Approximate values: calculated results with some random noise added.

Property: p-type barrier height; system: VTe2/single-layer PtSe2 (remark: this method failed a lab check: a barrier's change between two contacts, against spectra); approximate r2SCAN+rVV10 with HSE06 band edges value: 0.27 eV.
Based on approximate r²SCAN, the grain boundary segregation free energy for Ag in Ru at 550 K is estimated at -0.84 eV.
Property: segregation energy E_seg from the GaAs interior; system: the copper interstitial at the interface between In0.25Ga0.75As and the GaAs(001) substrate (1.56·10¹⁴ at./cm²); approximate HSE06 value: -0.14 eV.
As for the PtSTe/MoTe2 vdW heterojunction, the conduction band offset ΔEc (positive if lower in the bottom layer) with approximate r2SCAN+rVV10 with HSE06 band edges comes out at about 0.14 eV.
The table lists the approximate HSE06 binding energy Eb (neutral pair from neutral constituents, > 0 is attractive) for N on O's site next to interstitial F in monoclinic HfO2 (P21/c) (remark: N_O–F_i(0) can rearrange into a lower defect; N_O–F_i can rearrange into a lower defect; the host may rearrange around F_i(0); F_i can rearrange into a lower defect) as about 2.4 eV.
[approximate dielectric-dependent hybrid + SOC] The valence band offset ΔEv (positive if lower in the second layer) for the β-Ga2O3/β-Al1.25In0.5Ga0.25O3 interface (substrate: β-Al0.5Ga1.5O3(010)) (remark: this method failed a lab check: barrier for holes) is about 0.09 eV.
Note on He migration by the interstitial mechanism in ZrO2 (P21/c, monoclinic, charge 0): upper-bound migration barrier for 3D percolation with approximate r²SCAN is 3.60 eV.
Note on In for Si in plane 3 (site 4, with 4 Si as neighbours) at a contact of amorphous Ni0.50Si0.50 on Si, sample 3: bulk-to-site segregation energy with approximate r2SCAN (VASP, relaxed, spin orbit: False) is about -0.5 eV.
For reference, the approximate HSE06 partitioning energy (bulk Al0.25Ga0.75N minus bulk GaN) for Se_N at the Al0.25Ga0.75N/GaN(0001) interface (2.85·10¹⁴ at./cm²) is 0.1 eV.
Question: For the C–vacancy complex (C_Si–V_Ge) in zinc-blende SiGe (F-43m, #216, atomically ordered alloy) (remark: C_Si–v_Ge(0) can rearrange into a lower defect), what is the lowest total energy found for defects 4.6 Å apart minus that of the nearest pair in the 0 charge state in approximate r²SCAN? Answer: about 0.13 eV.
Density functional theory with approximate r2SCAN+rVV10 with HSE06 band edges puts the valence band offset ΔEv (positive if lower in the substrate) for HfSe2(0001) [P-3m1] with an AlP(111)A [F-43m] overlayer at -0.18 eV.
The approximate HSE06 (-1/0) acceptor level above the valence band for Al on Hf's site next to Sr on Hf's site in HfO2 (Pca21) (remark: the host may rearrange around Al_Hf–Sr_Hf(0); the host may rearrange around Al_Hf–Sr_Hf(-1)) is about 0.6 eV.
Density functional theory with approximate HSE06 puts the binding energy Eb (neutral pair from neutral constituents, > 0 is attractive) for the Sc–Sn complex (Sc_Ga–Sn_Ga) in alpha-gallium mononitride at about -0.50 eV.
